{"formula": "MgAcAsS", "sg": "P4/mnc, tetragonal", "xc": "ML-HSE06, on the structure from r²SCANh", "optical dielectric constant ε∞ calculated with HSE06": 7.3}